Surrogate-model predictions

tetragonal MnPd (001) deposited on cubic TmMg (110) by ML-r²SCAN+rVV10 → work of separation 2.84 J/m²
orthorhombic Pd₇Se₄ (010) deposited on orthorhombic MgTe₂O₅ (001) by ML-r²SCAN+rVV10 (remark: this method failed a lab check: work of separation) → work of separation 0.88 J/m²
hexagonal WC (101̄0) deposited on hexagonal Be (101̄1) by ML-r²SCAN+rVV10 → work of separation 4.8 J/m²
tetragonal CoSn₂ (100) deposited on rhombohedral CsICl₂ (011̄2) by ML-r²SCAN+rVV10 (remark: this method failed a lab check: work of separation) → work of separation 0.32 J/m²
I4/mmm Pa(110) on I4/mmm La2BiO2(103) by ML-r²SCAN+rVV10 → work of separation 2.12 J/m²
P63/mmc MoSe2(0001) on P-3m1 Ba5Nb4O15(0001) by ML-r²SCAN+rVV10 → work of separation 0.39 J/m²
cubic LaS (100) deposited on orthorhombic Zn₂SnO₄ (010) [spinel (110)] by ML-r²SCAN+rVV10 (remark: this method failed a lab check: work of separation) → work of separation 3.39 J/m²
CuPd (110)/PtSi (011) interface by ML-r²SCAN+rVV10 (remark: this method has passed no lab check, and failed one on pairs that react) → work of separation 3.16 J/m²